A fitted model's guesses for known or invented materials.

According to ML-HSE06 with spin–orbit coupling, the junction between Si<sub>1−x</sub>Ge<sub>x</sub> (x = 0.875) and Si<sub>1−x</sub>Ge<sub>x</sub> (x = 0.125) (substrate: Si<sub>0.5</sub>Ge<sub>0.5</sub>(001)) (remark: this method failed a lab check) has a band offset VBM(first layer) − VBM(second layer) of 0.60 eV.